Within ML-r2SCAN+rVV10, glassy Ga-Se-Te-Ge (31 at.% Se, 22 at.% Te and 7 at.% Ge, balance Ga) (remark: a learned potential made the glass) is found to have a formation energy of -0.4 eV/atom. Within ML-r2SCAN+rVV10, amorphous Hf76Ta18Zr6 oxide (remark: a learned potential made the glass) is found to have a formation energy of -3.6 eV/atom. glassy phosphorus tantalum tungsten oxide (Ta/(P+Ta+W) = 0.24, W/(P+Ta+W) = 0.13) was studied in ML-r2SCAN+rVV10 (remark: a learned potential made the glass), where its formation energy equals -2.4 eV/atom. Within ML-r2SCAN+rVV10, glassy Ge-Te-S-Ga (32 at.% Te, 17 at.% S and 16 at.% Ga, balance Ge) (remark: a learned potential made the glass) is found to have a formation energy of -0.2 eV/atom. amorphous Ta33Ti57Ni10 was studied in ML-DFT-r2SCAN (remark: a learned potential made the glass), where its formation energy equals 0.1 eV/atom. glassy GeYON (28.7 at.% Ge, 11.1 at.% Y, 32.5 at.% O and 27.7 at.% N) was studied in ML-r2SCAN+rVV10 (remark: a learned potential made the glass), where its formation energy equals -1.6 eV/atom. Within ML-r2SCAN+rVV10, amorphous Ta71H21N8 at 2.195 g/cm³ (remark: a learned potential made the glass) is found to have a formation energy of -0.1 eV/atom. amorphous Ge62Zr38 oxide was studied in ML-r2SCAN+rVV10 (remark: a learned potential made the glass), where its formation energy equals -2.4 eV/atom. Within ML-r2SCAN+rVV10, glassy Sn-Ge-As-Te (29 at.% Ge, 25 at.% As and 6 at.% Te, balance Sn) (remark: a learned potential made the glass) is found to have a formation energy of 0.1 eV/atom. Within ML-DFT-r2SCAN, amorphous Mo85Si15 (remark: a learned potential made the glass) is found to have a formation energy of 0.1 eV/atom. glassy tin gallium germanium oxide (Ga/(Sn+Ga+Ge) = 0.33, Ge/(Sn+Ga+Ge) = 0.07) was studied in ML-r2SCAN+rVV10 (remark: a learned potential made the glass), where its formation energy equals -1.8 eV/atom. melt-quenched amorphous Co-B-Zr (33 at.% B and 6 at.% Zr, balance Co) was studied in ML-DFT-r2SCAN (remark: a learned potential made the glass), where its formation energy equals -0.1 eV/atom. glassy Zr-N (21 at.% N, balance Zr) was studied in ML-DFT-r2SCAN (remark: a learned potential made the glass), where its formation energy equals -0.6 eV/atom. amorphous Co80Ge20 was studied in ML-DFT-r2SCAN (remark: a learned potential made the glass), where its formation energy equals 0.1 eV/atom. amorphous Sb25Te48Se27 was studied in ML-r2SCAN+rVV10 (remark: a learned potential made the glass), where its formation energy equals 0.0 eV/atom. amorphous Al67Si22Zr11 oxide was studied in ML-r2SCAN+rVV10 (remark: a learned potential made the glass), where its formation energy equals -3.2 eV/atom. Within ML-r2SCAN+rVV10, glassy lanthanum zirconium tantalum oxide (Zr/(La+Zr+Ta) = 0.19, Ta/(La+Zr+Ta) = 0.08) (remark: a learned potential made the glass) is found to have a formation energy of -3.7 eV/atom. Within ML-DFT-r2SCAN, melt-quenched amorphous W-B-Zr (17 at.% B and 6 at.% Zr, balance W) (remark: a learned potential made the glass) is found to have a formation energy of 0.2 eV/atom. glassy zinc silicon tungsten germanium oxide (Si/(Zn+Si+W+Ge) = 0.19, W/(Zn+Si+W+Ge) = 0.17, Ge/(Zn+Si+W+Ge) = 0.07) was studied in ML-r2SCAN+rVV10 (remark: a learned potential made the glass), where its formation energy equals -2.1 eV/atom. melt-quenched amorphous Co-B-W (13 at.% B and 10 at.% W, balance Co) was studied in ML-DFT-r2SCAN (remark: a learned potential made the glass), where its formation energy equals 0.1 eV/atom. Within ML-r2SCAN+rVV10, glassy lead tantalum silicon oxide (Pb0.86Ta0.11Si0.03O1.195) (remark: a learned potential made the glass) is found to have a formation energy of -1.6 eV/atom. glassy W4N was studied in ML-DFT-r2SCAN (remark: a learned potential made the glass), where its formation energy equals 0.2 eV/atom. amorphous Si39Zr36Mo25 oxide was studied in ML-r2SCAN+rVV10 (remark: a learned potential made the glass), where its formation energy equals -3.0 eV/atom. Within ML-r2SCAN+rVV10, glassy IGO (Ga:In = 86:14) (remark: a learned potential made the glass) is found to have a formation energy of -2.0 eV/atom. Within ML-r2SCAN+rVV10, glassy hafnium magnesium oxide (Mg/(Hf+Mg) = 0.46) (remark: a learned potential made the glass) is found to have a formation energy of -3.4 eV/atom. glassy ZrHfMgON (17.6 at.% Zr, 15.2 at.% Hf, 8.2 at.% Mg, 29.5 at.% O and 29.5 at.% N) was studied in ML-r2SCAN+rVV10 (remark: a learned potential made the glass), where its formation energy equals -2.5 eV/atom. Within ML-r2SCAN+rVV10, amorphous B65P25Ca10 oxide (remark: a learned potential made the glass) is found to have a formation energy of -2.6 eV/atom. melt-quenched amorphous Co-B-Zr (22 at.% B and 11 at.% Zr, balance Co) was studied in ML-DFT-r2SCAN (remark: a learned potential made the glass), where its formation energy equals -0.1 eV/atom. Within ML-r2SCAN+rVV10, glassy zinc indium hafnium tin oxide (In/(Zn+In+Hf+Sn) = 0.24, Hf/(Zn+In+Hf+Sn) = 0.16, Sn/(Zn+In+Hf+Sn) = 0.05) (remark: a learned potential made the glass) is found to have a formation energy of -2.1 eV/atom. Within ML-DFT-r2SCAN, amorphous Ti53W36Ir11 (remark: a learned potential made the glass) is found to have a formation energy of 0.0 eV/atom. melt-quenched amorphous Fe-Y-Si-B (24 at.% Y, 12 at.% Si and 11 at.% B, balance Fe) was studied in ML-DFT-r2SCAN (remark: a learned potential made the glass), where its formation energy equals -0.1 eV/atom. Within ML-r2SCAN+rVV10, amorphous Te69Ba20Ti11 oxide (remark: a learned potential made the glass) is found to have a formation energy of -1.7 eV/atom.